A fitted model's guesses (not first-principles results)

When the tetragonal CuGaTe2(110)/rhombohedral LaAlO3(10-11) interface, coincidence cell 4 is calculated with ML-r2SCAN+rVV10 with HSE06 band edges, the band offset VBM(CuGaTe2) − VBM(LaAlO3) is 3.53 eV.
We ran ML-r2SCAN+rVV10 with HSE06 band edges on the trigonal Ge2As2Te5(0001)/trigonal SrMg2As2(10-11) interface and found that its band offset VBM(Ge2As2Te5) − VBM(SrMg2As2) is -0.27 eV.
When the cubic CsBr(110)/orthorhombic Bi2MoO6(110) interface is calculated with ML-r2SCAN+rVV10 with HSE06 band edges, the band offset VBM(CsBr) − VBM(Bi2MoO6) is 0.13 eV.
When the tetragonal AlInP2(112) [zincblende (110)]/tetragonal SrAu2O4(100) interface is calculated with ML-r2SCAN+rVV10 with HSE06 band edges, the band offset VBM(AlInP2) − VBM(SrAu2O4) is 1.30 eV.
When Amm2 BaTiO3(010) on Pm-3m BaZrO3(110) is calculated with ML-r2SCAN+rVV10 with HSE06 band edges, the band offset VBM(BaTiO3) − VBM(BaZrO3) is 0.11 eV.
When the cubic perovskite KTaO3(110)/orthorhombic Sr3GeO(100) interface is calculated with ML-r2SCAN+rVV10 with HSE06 band edges, the band offset VBM(KTaO3) − VBM(Sr3GeO) is -4.02 eV.
When the tetragonal AgTaF6(001)/rhombohedral MgCN2(01-12) interface is calculated with ML-r2SCAN+rVV10 with HSE06 band edges, the band offset VBM(AgTaF6) − VBM(MgCN2) is -2.33 eV.
We ran ML-r2SCAN+rVV10 with HSE06 band edges on Pna21 ZnGeN2(010) on Pnma LaGaO3(110) and found that its band offset VBM(ZnGeN2) − VBM(LaGaO3) is 1.56 eV.
We ran ML-r2SCAN+rVV10 with HSE06 band edges on the hexagonal MoS2(0001)/cubic SrTiO3(110) interface, coincidence cell 2 and found that its band offset VBM(MoS2) − VBM(SrTiO3) is 1.55 eV.
When the cubic NaBr(100)/monoclinic ScAl3N4(010) [wurtzite (11-20)] interface is calculated with ML-r2SCAN+rVV10 with HSE06 band edges, the band offset VBM(NaBr) − VBM(ScAl3N4) is -1.35 eV.
We ran ML-r2SCAN+rVV10 with HSE06 band edges on the cubic BaO(100)/monoclinic SrBi2O4(100) interface and found that its band offset VBM(BaO) − VBM(SrBi2O4) is 0.84 eV.
We ran ML-r2SCAN+rVV10 with HSE06 band edges on the triclinic In4Sn3O12(01-1)/chalcopyrite AgAlTe2(110) interface and found that its band offset VBM(In4Sn3O12) − VBM(AgAlTe2) is -2.66 eV.
When the tetragonal LaOF(100)/cubic MnO(100) interface is calculated with ML-r2SCAN+rVV10 with HSE06 band edges, the band offset VBM(LaOF) − VBM(MnO) is -2.15 eV.
When the hexagonal CuAlO2(11-20)/monoclinic SrBi2O4(100) interface is calculated with ML-r2SCAN+rVV10 with HSE06 band edges, the band offset VBM(CuAlO2) − VBM(SrBi2O4) is 1.27 eV.
When the rhombohedral CaSnF6(01-12)/hexagonal LiO(0001) interface, coincidence cell 2 is calculated with ML-r2SCAN+rVV10 with HSE06 band edges, the band offset VBM(CaSnF6) − VBM(LiO) is -5.99 eV.
We ran ML-r2SCAN+rVV10 with HSE06 band edges on Pm-3m BaZrO3(100) on Fm-3m CsH(100) and found that its band offset VBM(BaZrO3) − VBM(CsH) is -0.84 eV.
We ran ML-r2SCAN+rVV10 with HSE06 band edges on the trigonal MgI2(0001)/hexagonal InN(0001)A interface and found that its band offset VBM(MgI2) − VBM(InN) is -0.97 eV.
We ran ML-r2SCAN+rVV10 with HSE06 band edges on Ibam SiSe2(010) on Fm-3m CdF2(110) and found that its band offset VBM(SiSe2) − VBM(CdF2) is 2.21 eV.
We ran ML-r2SCAN+rVV10 with HSE06 band edges on the cubic MgS(100)/orthorhombic Al2TiO5(011) interface and found that its band offset VBM(MgS) − VBM(Al2TiO5) is 1.97 eV.
We ran ML-r2SCAN+rVV10 with HSE06 band edges on the tetragonal Sr2TiO4(001)/tetragonal BaCu2O2(001) interface and found that its band offset VBM(Sr2TiO4) − VBM(BaCu2O2) is -1.17 eV.
When the cubic KBr(100)/tetragonal Ca2ZnN2(001) interface is calculated with ML-r2SCAN+rVV10 with HSE06 band edges, the band offset VBM(KBr) − VBM(Ca2ZnN2) is -3.91 eV.
We ran ML-r2SCAN+rVV10 with HSE06 band edges on the rhombohedral CuGaO2(01-12)/tetragonal BaHfN2(001) interface and found that its band offset VBM(CuGaO2) − VBM(BaHfN2) is -1.23 eV.
We ran ML-r2SCAN+rVV10 with HSE06 band edges on the rhombohedral CaGa2As2(10-14)/trigonal ZrSe2(0001) interface and found that its band offset VBM(CaGa2As2) − VBM(ZrSe2) is 1.18 eV.
When the monoclinic Nb2O5(001)/cubic PbS(111) interface is calculated with ML-r2SCAN+rVV10 with HSE06 band edges, the band offset VBM(Nb2O5) − VBM(PbS) is -4.13 eV.
When the cubic YN(100)/trigonal SnSe2(0001) interface is calculated with ML-r2SCAN+rVV10 with HSE06 band edges, the band offset VBM(YN) − VBM(SnSe2) is 0.69 eV.
When the NaCl-type LiI(100)/tetragonal ZnSnAs2(101) interface is calculated with ML-r2SCAN+rVV10 with HSE06 band edges, the band offset VBM(LiI) − VBM(ZnSnAs2) is -1.46 eV.
We ran ML-r2SCAN+rVV10 with HSE06 band edges on the tetragonal ZnF2(100)/tetragonal RuIn3(101) interface, coincidence cell 4 and found that its band offset VBM(ZnF2) − VBM(RuIn3) is -4.83 eV.
When the rhombohedral InGaZnO4(11-20)/cuprite Cu2O(110) interface is calculated with ML-r2SCAN+rVV10 with HSE06 band edges, the band offset VBM(InGaZnO4) − VBM(Cu2O) is -1.87 eV.
When the orthorhombic AlGaN2(100) [wurtzite (11-20)]/monoclinic Lu2SiO5(20-1) interface is calculated with ML-r2SCAN+rVV10 with HSE06 band edges, the band offset VBM(AlGaN2) − VBM(Lu2SiO5) is 1.38 eV.
When the cubic PbTe(100)/cubic Si(111) interface, coincidence cell 4 is calculated with ML-r2SCAN+rVV10 with HSE06 band edges, the band offset VBM(PbTe) − VBM(Si) is -0.13 eV.
When the cubic Cu3TaSe4(110)/trirutile MgSb2O6(100) interface is calculated with ML-r2SCAN+rVV10 with HSE06 band edges, the band offset VBM(Cu3TaSe4) − VBM(MgSb2O6) is 2.82 eV.
When the cubic CaO(100)/monoclinic TaON(100) interface is calculated with ML-r2SCAN+rVV10 with HSE06 band edges, the band offset VBM(CaO) − VBM(TaON) is 1.46 eV.